Approximate values from a learned model for possibly hypothetical materials (not simulated directly)

hexagonal La₃TeO₉Bi [#173], calculated at 300 K by ML-DFT-r2SCAN → CV/V 2.2 MJ/(m³ K)
hexagonal Al₉Co₂Ba [#191] by ML-DFT-r2SCAN → Re(ε) at 633 nm 8
monoclinic Cs₂MoO₄ (caesium molybdate) [#12] by ML-r2SCAN shifted to the HSE06 gap → refractive index extrapolated to infinite wavelength 1.8
tetragonal W₆Ta₂ScNa₂ [#99] by ML-r2SCAN+rVV10 → modulus of elasticity 125 GPa
orthorhombic CePbNaS₃ [#41] by ML-r2SCAN shifted to the HSE06 gap+SOC → optical absorption coefficient for vertical transitions at a wavelength of 589 nm 1 per μm
tetragonal Zn₃Al₂Nb₁₅La₁₀ [#139] by ML-DFT-r2SCAN → R(450 nm) 58 %
monoclinic Gd₂Ag₂SeS₃ [#5] by ML-r2SCAN+rVV10 → maximum phonon frequency 304 cm-1
orthorhombic Ti₂NdKO₆ [#26], calculated at 300 K by ML-DFT-r2SCAN → κ-weighted median phonon speed 3.3 km/s
trigonal Ga₂Co₆Ta [#162] by ML-DFT-r2SCAN → electronic density of states at the Fermi level N(EF) 0.6 per eV per atom
monoclinic CdAg₂SiTe₃Se [#8] by ML-r2SCAN+rVV10 → Debye characteristic temperature from the first moment of the phonon spectrum 250 K
tetragonal Pt₃Cd₂AcRbF₂₀ [#105] by ML-r2SCAN shifted to the HSE06 gap → refractive index extrapolated to infinite wavelength 1.6
monoclinic Sc₉Mg₄Yb₁₂Ca₄Sr₃ [#10] by ML-DFT-r2SCAN → bandgap calculated with spin–orbit coupling (SOC) 0.0 eV
P63/mmc C(0001) on R-3m BaNiF6(10-10) by ML-r2SCAN+rVV10 with HSE06 band edges (remark: this method failed a lab check) → p-SBH 3.5 eV
orthorhombic In₂Ca₆B [#69] by ML-DFT-r2SCAN → density of electronic states at εF 0.56 per eV per atom
rhombohedral HgAl₂O₇B₂ [#155] by ML-r2SCAN shifted to the HSE06 gap → direct absorption edge (α = 10 μm⁻¹) 5.6 eV
triclinic ZrNiO₃ [#1] by ML-r2SCAN+U → stiffness coefficient c44 84 GPa
monoclinic Pd₈CoLiO₁₃F₇ [#6] by ML-r2SCAN+U shifted to the HSE06 gap → optical absorption coefficient for vertical transitions at a wavelength of 589 nm 15 per μm
tetragonal Zn₂Ir₅Ta [#139] by ML-DFT-r2SCAN → spectral width of the hyperbolic regime 0.00 eV
hexagonal Ta₅N₆(10-10) on tetragonal HfO₂(001) by ML-r2SCAN+rVV10 → interface dipole -0.3 eV
VNi2Pt [P4/mmm] by ML-DFT-r2SCAN → R(450 nm) 68 %
tetragonal Pt₁₂Ru₃Cr [#123] by ML-DFT-r2SCAN → V/N 15 Å³/atom
tetragonal PtRhNi₂ [#123] by ML-DFT-r2SCAN → stiffness coefficient c66 119 GPa
rhombohedral Mn₂Ti₃PtP₆O₂₄ [#146] by ML-r2SCAN+U shifted to the HSE06 gap → optical absorption coefficient for vertical transitions at a wavelength of 589 nm 0 per μm
Hf6N5 [C2/m] by ML-DFT-r2SCAN → shear wave velocity 3.2 km/s